Compound, Theory, Electron barrier height [eV]
Ru(0001)/CuAlO2(01−12), ML-r2SCAN+rVV10 with HSE06 band edges, 1.85
Sc(0001)/MgO(110), ML-r2SCAN+rVV10 with HSE06 band edges, 2.01